Estimated by a model fitted to DFT

4H-SiC, pair made of a chromium interstitial defect and a niobium-on-silicon substitution
functional: ML-HSE06
association energy for Nb_Si⁰ + Crᵢ⁰ -> (Nb_Si-Crᵢ)⁰ (> 0 is attractive): 1.56 eV